Surrogate-model predictions

ML-predicted r²SCAN+rVV10 gives K(110) on Sn-ended Zr2SnC(0001) (211 MAX structure) (remark: this method has passed no lab check, and failed one on pairs that react) a work of separation (WoS) of 1.42 J/m².
ML-predicted r²SCAN+rVV10 gives Fd-3m YIr2(100) on I4/mmm In(001) a work of interfacial separation of 2.65 J/m².
ML-predicted r²SCAN+rVV10 gives Cmcm SrSn(111) on Im-3m Fe(110) a work of interfacial separation of 2.22 J/m².
ML-predicted r²SCAN+rVV10 gives a VTc(110) [Pm$\bar{3}$m]/GeO$_{2}$(10$\bar{1}$1) [P3$_{1}$21] junction (remark: this method failed a lab check: work of separation) a work of interfacial separation of 2.86 J/m².
ML-predicted r²SCAN+rVV10 gives an Ag(100) [Fm$\bar{3}$m]/MgSiAs$_{2}$(001) [I$\bar{4}$2d] junction (remark: this method failed a lab check: work of separation) a work of interfacial separation of 1.42 J/m².
ML-predicted r²SCAN+rVV10 gives Fm-3m NdN(100) on Pnma Sn2S3(001) a work of interfacial separation of 0.88 J/m².
ML-predicted r²SCAN+rVV10 predicts that Cmcm Fe3Al2Si4(021) on I4/mmm Mn2Au(001) has a work of interfacial separation of 3.45 J/m².
ML-predicted r²SCAN+rVV10 predicts that I-42d ZnSnSb2(100) on Fd-3m Ge(100) has a work of interfacial separation of 1.08 J/m².
ML-predicted r²SCAN+rVV10 gives a Zr$_{5}$Si$_{3}$(10$\bar{1}$0) [P6$_{3}$/mcm]/CaF$_{2}$(110) [Fm$\bar{3}$m] junction (remark: this method failed a lab check: work of separation) a work of interfacial separation of 1.22 J/m².
ML-predicted r²SCAN+rVV10 gives Fd-3m Ti2C(110) on P63/mmc NiAs(10-10) a work of interfacial separation of 3.85 J/m².
ML-predicted r²SCAN+rVV10 predicts that a SiGe(110) [F$\bar{4}$3m]/K$_{2}$SnCl$_{6}$(110) [Fm$\bar{3}$m] junction has a work of interfacial separation of 0.69 J/m².
ML-predicted r²SCAN+rVV10 predicts that a NbAu$_{2}$(11$\bar{2}$0) [P6/mmm]/YNi$_{2}$(100) [Fd$\bar{3}$m] junction has a work of interfacial separation of 3.6 J/m².
ML-predicted r²SCAN+rVV10 gives a Ru(0001) [P6$_{3}$/mmc]/Pd$_{7}$Se$_{2}$(10$\bar{1}$) [P2$_{1}$/c] junction a work of interfacial separation of 3.5 J/m².
ML-predicted r²SCAN+rVV10 gives a Rh$_{2}$P(110) [Fm$\bar{3}$m]/CrB$_{4}$(100) [Pnnm] junction a work of interfacial separation of 3.65 J/m².
ML-predicted r²SCAN+rVV10 gives a Zr(10$\bar{1}$0) [P6$_{3}$/mmc]/CsPbF$_{3}$(100) [Pm$\bar{3}$m] junction (remark: this method failed a lab check: work of separation) a work of interfacial separation of 1.88 J/m².
ML-predicted r²SCAN+rVV10 gives P-6m2 WN(10-10) on Pca21 CoAsS(010) (remark: this method failed a lab check: work of separation) a work of interfacial separation of 0.64 J/m².
ML-predicted r²SCAN+rVV10 predicts that a V$_{3}$Sn(100) [Pm$\bar{3}$n]/LuMg(100) [Pm$\bar{3}$m] junction has a work of interfacial separation of 3.06 J/m².
ML-predicted r²SCAN+rVV10 gives Pm-3n Mo3Ga(100) on Fm-3m VH2(111) a work of interfacial separation of 3.17 J/m².
ML-predicted r²SCAN+rVV10 predicts that a MoP$_{2}$(010) [Cmc2$_{1}$]/La$_{2}$O$_{2}$Se(01$\bar{1}$1) [P$\bar{3}$m1] junction (remark: this method failed a lab check: work of separation) has a work of interfacial separation of 0.86 J/m².
ML-predicted r²SCAN+rVV10 gives a Ti$_{3}$Al(0001) [P6$_{3}$/mmc]/Bi$_{3}$Se$_{4}$(0001) [R$\bar{3}$m] junction a work of interfacial separation of 2.79 J/m².
ML-predicted r²SCAN+rVV10 predicts that a ScSi(001) [Cmcm]/W$_{2}$B(001) [I4/mcm] junction has a work of interfacial separation of 3.55 J/m².
ML-predicted r²SCAN+rVV10 predicts that a Cu$_{2}$HgSiTe$_{4}$(001) [I$\bar{4}$2m]/Ba$_{2}$In$_{2}$O$_{5}$(100) [Ima2] junction has a work of interfacial separation of 2.04 J/m².
ML-predicted r²SCAN+rVV10 gives a PtGe(001) [Pnma]/Nb$_{6}$C$_{5}$(11$\bar{1}$) [C2/m] junction a work of interfacial separation of 3.07 J/m².
ML-predicted r²SCAN+rVV10 predicts that a NiAl(110) [Pm$\bar{3}$m]/BaTe$_{2}$(112) [I4/mcm] junction (remark: this method failed a lab check: work of separation) has a work of interfacial separation of 1.05 J/m².